| compound | symmetry | theory | bulk modulus K [GPa] |
|---|---|---|---|
| Na2Ta5Bi6 | C2, monoclinic | ML-DFT-r2SCAN | 44.4 |
| LaPHfO6 | P-31c, trigonal | ML-DFT-r2SCAN | 156 |
| Y5Ge4Te | Pmmn, orthorhombic | ML-DFT-PBEsol | 76 |
| ErW2Co3 | P6/mmm, hexagonal | ML-DFT-r2SCAN | 193 |
| GdMnFe2Co3 | P-6m2 | ML-DFT-r2SCAN | 126 |
| Ba4MgScRuMoO12 | Pmmn, orthorhombic | ML-r2SCAN+U | 146 |
| Ti3TaSe8 | R-3m | ML-r2SCAN+rVV10 | 36.3 |
| Ta3V6MoGe2 | P3m1 | ML-DFT-PBEsol | 210 |
| samarium tantalum oxynitride | P2_12_12_1, orthorhombic | ML-DFT-r2SCAN | 208 |
| Ca6Rh2Pd | P-3m1, trigonal | ML-DFT-r2SCAN | 38.4 |
| Li2MgAs2 | P4/mbm, tetragonal | ML-r2SCAN+rVV10 | 48.7 |
| YCuSn2 | P4/nmm, tetragonal | ML-DFT-r2SCAN | 75 |
| CaLa6AsO4F17 | P-1, triclinic | ML-DFT-r2SCAN | 89 |
| Nd2SbO2 | P-3m1, trigonal | ML-r2SCAN+rVV10 | 89 |
| Al4Te3Pd5Au18 | P4/mmm, tetragonal | ML-DFT-r2SCAN | 115 |
| MgPdCuSn | F-43m, cubic | ML-DFT-r2SCAN | 109 |
| BaScGe | P4/nmm, tetragonal | ML-DFT-r2SCAN | 35.8 |
| HgZnS2 | Cm, monoclinic | ML-r2SCAN+rVV10 | 71 |
| Sc6Mg2C | Fm-3m, cubic | ML-r2SCAN+rVV10 | 64 |
| W5OsC4 | P-6m2, hexagonal | ML-DFT-r2SCAN | 367 |
| Zn(Si2H3O2)2·2H2O | C2/c | ML-r2SCAN+rVV10 | 14.8 |
| Cr5Se4I | R-3m | ML-DFT-r2SCAN | 56 |
| Hf6Nb2VW3C12 | R-3m | ML-DFT-r2SCAN | 295 |
| Na8Hf3Ni4TeAs6 | I-42m, tetragonal | ML-DFT-r2SCAN | 50.6 |